Surrogate-model predictions

Crystal & Theory & Remark & Ideal work of separation [J/m2] \\
\hline
film of bcc Ta(110) on tetragonal TaAs(103) & estimated r²SCAN+rVV10 & - & 3.85 \\
film of cubic Fe(110) on C49 ZrSi$_2$(010) & estimated r²SCAN+rVV10 & - & 4.68 \\
Cu(001)/rock salt-structured VN(001) & estimated r²SCAN+rVV10 & this method has passed no lab check, and failed one on pairs that react & 1.87 \\
film of orthorhombic Nb$_3$B$_4$(001) on tetragonal InGaP$_2$(100) [zincblende (110)] & estimated r²SCAN+rVV10 & this method failed a lab check: work of separation & 2.79 \\
film of cubic Nb$_3$Sn(110) on A15 Nb$_3$Au(110) & estimated r²SCAN+rVV10 & - & 5.29 \\
film of rock-salt CdO(100) on cubic InSb(100) & estimated r²SCAN+rVV10 & - & 0.79 \\
film of C15 NdMg$_2$(111) on L12 VIr$_3$(111) & estimated r²SCAN+rVV10 & - & 3.48 \\
film of trigonal SnS$_2$(0001) on tetragonal AgGaS$_2$(110) & estimated r²SCAN+rVV10 & - & 0.2 \\